Task: estimate the ML-r2SCAN result for Sc₂Mg₃PN₆ (C2/m).
Answer: estimated electronic band gap 0.0 eV